Learned estimates of DFT results for real and hypothetical materials (not calculations).

Q: What does ML-r2SCAN meta-GGA give for Na3La3As3PPt3O25 (P21/c)?
A: The effective mass of a hole (m*_h) is 8.7 m_e.

Q: What does ML-r²SCAN with HSE06 band edges give for a HfGe₂/GaN (101̄0) Schottky junction (remark: this method failed a lab check)?
A: The electron injection barrier is 0.59 eV.

Task: estimate the ML-r²SCAN+rVV10 result for a tetragonal Cu₂HgSiTe₄ (001)/monoclinic LaTaO₄ (001) stack (remark: this method failed a lab check).
Answer: work per unit area to separate the interface into two free surfaces 0.58 J/m2

Task: estimate the ML-r2SCAN meta-GGA result for NaInO₂ (#166).
Answer: electronic contribution to the dielectric constant from r2SCAN 3.51